# A fitted model's guesses for possibly hypothetical materials (not simulated directly)

Calculations on In2Mg2MnSe5Te in P-1, #2 with ML-r2SCAN+U+rVV10 yield a bulk elastic modulus of 42.3 GPa.